Estimated by a model fitted to DFT

Formula; Symmetry; System; Functional; Remark; Result
diamond-cubic Ge; No. 227; complex of a substitutional vanadium atom and interstitial O; ML-DFT-HSE06; -; binding energy Eb for EF at midgap (energy released on pairing) 0.65 eV
θ-Al2O3; C2/m; Sc_Al substitution next to Si in place of one Al atom; surrogate HSE06; -; binding energy (positive if they attract) (Fermi level at the conduction band's bottom) 0.63 eV
zinc-blende BAs; -; Zr(i)(0); surrogate r2SCAN; -; activation energy for migration 1.99 eV
wurtzite GaN; P63mc; Co at an interstitial site as a nearest neighbour of the Sn_Ga substitutional defect; surrogate HSE06; shallow levels aren't counted; distance of the +3/+2 level below the conduction band 2.49 eV
ZB InP; -; C occupying one P site immediately neighbouring the Fe-on-In substitution; ML-estimated HSE06; shallow levels aren't counted; location of ε(0/-1) above the valence band edge 0.18 eV
HfO2; Pca21; nearest-neighbor pair of a Cu interstitial and N in place of one O atom; ML-estimated HSE06; -; binding energy evaluated at the host's own trapped hole's level -2.48 eV
4H-SiC; -; one As atom in place of a host Si atom paired with a single Mn atom replacing C at nearest-neighbour distance; surrogate HSE06; -; binding energy (attraction positive) for As_Si(+1) + Mn_C(-1) → As_Si–Mn_C(0) 1.32 eV
wurtzite ZnO; -; F on O's site next to interstitial Cr; ML-HSE06; shallow levels aren't counted; energy of the +2/+1 transition above the valence band top 1.74 eV
ZrN; Fm-3m; B on the Zr site paired with a Zr vacancy, rock-salt; ML-predicted r2SCAN; -; rate-limiting migration barrier 3.11 eV
Si; Fd-3m; manganese migration by the vacancy mechanism, diamond-cubic, on Si's site, paired with a vacancy of Si, charge +1; surrogate r2SCAN; -; diffusion barrier 1.3 eV
Ti; P63/mmc; I on the Ti site paired with a Ti vacancy, hcp; ML-r2SCAN; -; migration energy 0.86 eV
bixbyite In2O3; Ia-3; As occupying one O site with the H interstitial as its nearest neighbour; ML-estimated HSE06; -; binding energy (positive if they attract) (As_O(-1) + H_i(+1) → As_O–H_i(0)) 0.85 eV
HfSiO4; I41/amd; complex of a vacancy on the Si sublattice and the Ag-on-Si substitution at nearest-neighbour separation; estimated HSE06; shallow levels aren't counted; location of ε(-2/-3) above the valence band edge 2.91 eV
rutile TiO2; P42/mnm; substitutional C on the Ti site in the first coordination shell of Si at a site normally held by Ti; ML-predicted HSE06; -; neutral binding energy 0.38 eV
SnO; -; +2 state of Be interstitial, tetragonal; surrogate r2SCAN; -; diffusion barrier 0.61 eV
MgO; Fm-3m; complex of a C_O substitution and the Mg vacancy; ML-estimated HSE06; shallow levels aren't counted; transition level above valence band (-3/-4) 5.08 eV
quartz-type GeO2; -; one Sr atom in place of a host Ge atom and the F_O substitutional defect on neighbouring sites; ML-estimated HSE06; -; complex binding energy for total charge +1 1.92 eV
cubic BN; -; Ga on N's site next to Ti on B's site; ML-HSE06; shallow levels aren't counted; thermodynamic +1/0 level above the valence band 2.26 eV
m-ZrO2; -; Ba_Zr-W_Zr pair; ML-HSE06; shallow levels aren't counted; transition level above valence band (0/-1) 3.44 eV
HfZrO4; Pc; Se on O's site next to interstitial Na, an ordered alloy; estimated HSE06; -; binding energy (positive if they attract) (between neutral defects) 0.26 eV
diamond; -; P_C-Te_C complex; surrogate HSE06; -; charge-conserving binding energy for P_C(+1) + Te_C(+2) → P_C–Te_C(+3) -3.57 eV
NiSi; -; P_Ni bound to a nearest-neighbour Ni vacancy, orthorhombic; surrogate r2SCAN; -; migration barrier 2.2 eV
β-Ga2O3; C2/m; W-on-Ga substitution with the N-on-O substitution as its nearest neighbour; surrogate HSE06; shallow levels aren't counted; thermodynamic +1/0 level above the valence band 2.93 eV
Y3Al5O12; -; 0 state of mobile interstitial Sn, garnet; ML-predicted HSE06; -; long-range migration barrier 0.65 eV
zinc-blende GaP; -; 1NN complex of one In atom in place of a host Ga atom with an extra C atom between lattice sites; estimated HSE06; -; binding energy (Fermi level at mid-gap) 0.18 eV
wurtzite AlN; P63mc; Mg-on-Al substitution and Na substituting for Al side by side; surrogate HSE06; -; neutral complex dissociation energy 0.63 eV
cubic Sc2O3; -; C_Sc-K_Sc complex; surrogate HSE06; -; charge-neutral pair binding energy 4.95 eV
ZrSiO4; I41/amd; V_Si defect directly beside a vacant Zr site; ML-predicted HSE06; -; energy lowering upon pairing, v_Si(0) + v_Zr(-4) → v_Si–v_Zr(-4) 1.09 eV
InGaZnO4; P2/m; B_In-Ti_In pair, an ordered alloy; ML-HSE06; -; neutral binding energy 0.16 eV
α-quartz SiO2; -; first-neighbour pair formed by the Y-on-Si substitution and Zr at a site normally held by Si; ML-HSE06; -; binding energy (positive if they attract) (Y_Si(0) + Zr_Si(0) → Y_Si–Zr_Si(0)) 0.42 eV